{"formula": "FeScSe3", "sg": "P-1, no. 2", "xc": "ML-r2SCAN and r2SCAN+rVV10", "ion-clamped dielectric constant": 10.9}